Mg2InSbN4 (I-42m), (001) surface | ML-r2SCAN+rVV10 | surface energy σ: 2.20 J/m²
(100) barium bismuth tantalate surface (I4/mmm) | ML-r²SCAN | surface energy σ: 0.94 J/m²
CdNb2O6 (P42/mnm), (110) surface | ML-r²SCAN | surface energy σ: 0.81 J/m²
(51-1) Zr4PaC3N2 surface (C2/m) | ML-r²SCAN | surface energy σ: 1.60 J/m²
(010) Sc2Ti6Al3Zn4Ir9 surface (Pmm2) | ML-r²SCAN | surface energy σ: 2.04 J/m²
Cd4FePd3In4 (P-43m), (310) surface | ML-r2SCAN+rVV10 | surface energy σ: 1.13 J/m²
(010) Ti4AgBi surface (Cmmm) | ML-r2SCAN+rVV10 | surface energy σ: 1.31 J/m²
(10-11) RbHf3N4 surface (P63mc) | ML-r²SCAN | surface energy σ: 1.15 J/m²
Zr4Ni14Bi8Te3S7 (I-42d), (001) surface | ML-vdW-DF3-opt2 | surface energy σ: 0.32 J/m²
(10-2) Y4Mg4ON2Se5BrCl surface (P-1) | ML-r2SCAN+rVV10 | surface energy σ: 0.74 J/m²
Hf4Mo3Os (Pmmm), (010) surface | ML-r²SCAN | surface energy σ: 2.35 J/m²
(100) TeSe5 surface (C2) | ML-r2SCAN+rVV10 | surface energy σ: 0.21 J/m²
Nb2V3Ru (R-3m), (11-23) surface | ML-GGA-PBEsol | surface energy σ: 3.11 J/m²
(11-20) MgZnTeSe surface (R3m) | ML-r²SCAN | surface energy σ: 0.41 J/m²
(201) Zr2Cu2In surface (P4/mbm) | ML-r²SCAN | surface energy σ: 1.66 J/m²
(011) C20H26MnN4O12S2 surface (P-1) | ML-r²SCAN | surface energy σ: 0.16 J/m²
(01-12) CaTi(AlO3)2 surface (R-3) | ML-r²SCAN | surface energy σ: 1.20 J/m²
(11-20) Mg2Rh3Zn surface (R-3m) | ML-r²SCAN | surface energy σ: 1.64 J/m²
(111) yttria surface (Ia-3) | ML-r²SCAN | surface energy σ: 1.09 J/m²
(01-15) ScB7O12 surface (R3) | ML-r²SCAN | surface energy σ: 0.56 J/m²
(100) CdZnGe2N4 surface (I-4) | ML-r²SCAN | surface energy σ: 2.05 J/m²
(001) Sr3Zn2O5 surface (Immm) | ML-r²SCAN | surface energy σ: 0.73 J/m²
PtSb2 (Fm-3m), (111) surface | ML-r²SCAN | surface energy σ: 0.63 J/m²
Tl2WO3(TeO3) (P213), (100) surface | ML-r²SCAN | surface energy σ: 0.27 J/m²
NaCuTe (P63/mmc), (0001) surface | ML-r²SCAN | surface energy σ: 0.38 J/m²
(010) ZnGe14Si17 surface (Pm) | ML-r²SCAN | surface energy σ: 1.30 J/m²
(131) MnFe2Ga3 surface (Cmmm) | ML-r²SCAN | surface energy σ: 1.31 J/m²
(001) NaAgSrBr4 surface (Imma) | ML-r2SCAN+rVV10 | surface energy σ: 0.27 J/m²
(001) Pa2Ni3As4O18 surface (P-1) | ML-GGA-PBEsol | surface energy σ: 0.53 J/m²
(110) Li2SnSe3 surface (C2/m) | ML-r2SCAN+rVV10 | surface energy σ: 0.45 J/m²
(10-1) yttrium pentaphosphide surface (P21/m) | ML-r²SCAN | surface energy σ: 0.81 J/m²
(11-21) ErIr2P3 surface (P6/mmm) | ML-r²SCAN | surface energy σ: 0.92 J/m²